# Learned estimates of DFT results for possibly hypothetical materials (not calculations)

Calculations on the (331) surface of ZrRhAl2 (Fm-3m) with ML-r2SCAN+rVV10 yield a surface energy of 1.66 J/m2.
Calculations on oxygen vacancy hopping in hexagonal Cu2ScAlO4 (P63/mmc, hexagonal) (ion charge: -2, path: the easiest) with ML-r2SCAN on a learned potential's paths yield a migration barrier of 1.52 eV.
With ML-r2SCAN with HSE06 band edges, we obtain for ScH2 on GaN(10-10) (remark: this method failed a lab check) an electron barrier of 0.75 eV.
Calculations on bilayer GeH with ML-r2SCAN+rVV10 (remark: this method failed a lab check) yield a work of separation of 0.219 J/m².